Rough figures, taken from calculations and perturbed at random.

The short answer is that the approximate DFT-r2SCAN activation barrier for 3D migration (upper bound) for F migration by the interstitial mechanism in LaAlO3 (R-3c, rhombohedral, charge +1) (remark: r2SCAN's barrier changed by +0.34 eV from the smaller supercell to the larger, so it may not be converged in the cell's size; At the highest saddle the closed shell isn't the lowest electronic state) is about 2.8 eV.
Our approximate DFT-r2SCAN estimate of the E(impurity at interface) − E(impurity in bulk Si) for interstitial H at the Ge/Si(111) interface (2D concentration of 1.95×10¹⁴ atoms per cm²) is about 0.0 eV.
Our approximate DFT-HSE06 estimate of the complex binding energy for neutral pair from neutral constituents (positive if bound) for Al replacing La next to N replacing O in A-La2O3 is 0.2 eV.
The charge-state transition level (-1/+1) referenced to the VBM obtained with approximate DFT-HSE06 for Mg replacing Zr next to Nb replacing Zr in baddeleyite (ZrO2) (remark: the host may rearrange around Mg_Zr–Nb_Zr(+1)) is about 1.22 eV.
System: Si replacing Al or In at the interface of In0.5Al0.5As grown on InP(001) (2D concentration of 0.72×10¹⁴ atoms per cm²); functional: approximate DFT-r2SCAN; dopant energy at the interface relative to that in bulk In0.5Al0.5As: about -0.31 eV.
The complex binding energy for neutral pair from neutral constituents (positive if bound) that approximate DFT-HSE06 assigns to antisite N on the O sublattice next to an O vacancy in sinoite (Si2N2O) is 0.19 eV.
Applied to Co migration by the vacancy mechanism in Ru (P63/mmc, hcp, on Ru's site, paired with a vacancy of Ru), approximate DFT-r2SCAN gives the vacancy formation energy as 2.7 eV.
The approximate DFT-r2SCAN functional places the energy at the N site in the sixth atomic layer of GaN relative to the main interface site for Bi substituting for N at the Al0.25Ga0.75N/GaN(0001) heterointerface (2D concentration of 2.85×10¹⁴ atoms per cm²) at about 0.0 eV.
According to approximate DFT-r2SCAN, the Arrhenius activation energy for diffusion for the Mg–vacancy pair moving on the Au sublattice in Au (Fm-3m, fcc) equals 1.4 eV.
In approximate DFT-r2SCAN, the lowest energy found relative to the nearest-neighbour configuration for defects 4.54 Å apart in charge state 0 associated with C on N's site next to Si on Ga's site in wurtzite GaN (P63mc) is 0.4 eV.
Property: energy of segregation from the bulk; system: Si0.5Ge0.5 contacted by an amorphous Ti0.33(Si,Ge)0.67 film containing tin on germanium site 4 (adjacent to 2 Ti, 3 Ge and 1 Si, sample 4); approximate HSE06 with spin–orbit coupling value: -0.54 eV.
Approximate DFT-r2SCAN ΔEm for 3D migration for Au migration by the interstitial mechanism in ZnSe (F-43m, zinc-blende, charge +1): about 0.43 eV.
The activation barrier for 3D migration (upper bound) that approximate DFT-r2SCAN assigns to Pt hopping between interstitial positions in SiO2 (P3_221, α-quartz, net charge 0) is 0.7 eV.
Method: approximate r2SCAN (Ansatz, relaxing); property: energy of segregation per defect; structure: a Σ11(113) grain boundary in Co with H in hole 1; value: about -0.4 eV.
Approximate DFT-HSE06 change in the band offsets of In0.25Ga0.75As relative to GaAs for Sb in place of As at the interface of In0.25Ga0.75As on GaAs(001) (1.56×10¹⁴ per cm²): about -0.01 eV.
At the approximate DFT-HSE06 level, the band offset shift (Si − Si0.75Ge0.25) for C substituting for Ge or Si at the Si/Si0.75Ge0.25(001) interface (2D concentration of 1.66×10¹⁴ atoms per cm²) (remark: the alloy is an ordered stand-in) is about 0.0 eV.
